Typical value at room temperature, ML-estimated longitudinal sound velocity of FeNaZr: 4.48 km/sec